Machine-learning estimates, not calculations

P6/mmm YCo5(10-10) on R-3c Ga2O3(01-12) by ML-r2SCAN+rVV10 (remark: this method failed a lab check: work of separation) => work of separation (WoS) 2.38 J/m2